According to ML-HSE, MgOHF(101) surface (Pnma) (from the bulk band edges) has an ionization energy of 7.83 eV.

At the ML-r²SCAN level, HfSr2O4(001) surface (I4/mmm) (from the bulk band edges) shows an ionization energy of 4.39 eV.

At the ML-HSE level, the (13-1) surface of RbLuYSbO6 (C2) (from the bulk band edges) shows an ionization energy of 6.69 eV.

At the ML-r²SCAN level, ScYGe2O7(100) surface (C2) (from the bulk band edges) shows an ionization energy of 8.39 eV.

At the ML-HSE level, cubic ZrMgF6(100) surface (from the bulk band edges) shows an ionization energy of 11.87 eV.

According to ML-HSE, TaLuO4(010) surface (P21/c) (from the bulk band edges) has an ionization energy of 8.47 eV.

At the ML-r2SCAN+rVV10 level, Cu2KCs3P2(20-1) surface (Pm) (from the bulk band edges) shows an ionization energy of 1.72 eV.

According to ML-HSE, SnGa4O8(110) surface (C2/c) (from the bulk band edges) has an ionization energy of 8.31 eV.

According to ML-HSE, Nb2Te9(1-10) surface (P-1) (from the bulk band edges) has an ionization energy of 4.81 eV.

At the ML-r²SCAN level, Tl2Ag(SeO4)2·6H2O(11-1) surface (P21/c) (from the bulk band edges) shows an ionization energy of 6.12 eV.

At the ML-r²SCAN level, AlInO4(130) surface (Cmmm) (from the bulk band edges) shows an ionization energy of 6.49 eV.

At the ML-r²SCAN level, the (001) surface of KLiS (P4/nmm) (from the bulk band edges) shows an ionization energy of 2.84 eV.

At the ML-HSE level, CHKN2(011) surface (P212121) (from the bulk band edges) shows an ionization energy of 5.53 eV.

At the ML-r2SCAN+rVV10 level, InSr3P3(100) surface (Cmce) (from the bulk band edges) shows an ionization energy of 3.66 eV.

At the ML-r²SCAN level, CaO2(010) surface (Pnna) (from the bulk band edges) shows an ionization energy of 4.82 eV.

According to ML-HSE, TaHf2O5N(100) surface (P21/c) (from the bulk band edges) has an ionization energy of 7.73 eV.

At the ML-HSE level, NbScSr2Se6(10-1) surface (P21/c) (from the bulk band edges) shows an ionization energy of 5.81 eV.

According to ML-HSE, C6H8N2O2S(10-1) surface (P1) (from the bulk band edges) has an ionization energy of 6.06 eV.

At the ML-HSE level, CrCl3(02-21) surface (R-3) (from the bulk band edges) shows an ionization energy of 8.60 eV.

At the ML-r2SCAN+U level, OsSc2F8(111) surface (C2/m) (from the bulk band edges) shows an ionization energy of 5.39 eV.

At the ML-r²SCAN level, Pb2CaO3F3(011) surface (P21/c) (from the bulk band edges) shows an ionization energy of 6.18 eV.

At the ML-HSE level, SnZr3O8(0001) surface (P-3) (from the bulk band edges) shows an ionization energy of 8.29 eV.

At the ML-HSE level, CsBH4(001) surface (P42/nmc) (from the bulk band edges) shows an ionization energy of 7.15 eV.

At the ML-HSE level, AuRb5Sb2(10-17) surface (R-3m) (from the bulk band edges) shows an ionization energy of 2.37 eV.

According to ML-r2SCAN+U, V2NaCsO6(110) surface (C2/c) (from the bulk band edges) has an ionization energy of 7.04 eV.

At the ML-HSE level, the (120) surface of Ag2InAsS4 (Pmn21) (from the bulk band edges) shows an ionization energy of 5.92 eV.

According to ML-r2SCAN+rVV10, the (40-1) surface of AgCdTiTe3 (C2/m) (from the bulk band edges) has an ionization energy of 4.88 eV.

At the ML-r²SCAN level, Al4ZnO7(310) surface (C2/c) (from the bulk band edges) shows an ionization energy of 7.84 eV.

At the ML-r²SCAN level, NaRbO(100) surface (P4/nmm) (from the bulk band edges) shows an ionization energy of 2.37 eV.

At the ML-r2SCAN+U level, the (001) surface of TlTiO(AsO4) (Pna21) (from the bulk band edges) shows an ionization energy of 6.88 eV.

At the ML-r²SCAN level, SnCaGe4O10(001) surface (Pbam) (from the bulk band edges) shows an ionization energy of 5.50 eV.

At the ML-r²SCAN level, the (001) surface of RbKPbO3 (C2/c) (from the bulk band edges) shows an ionization energy of 4.81 eV.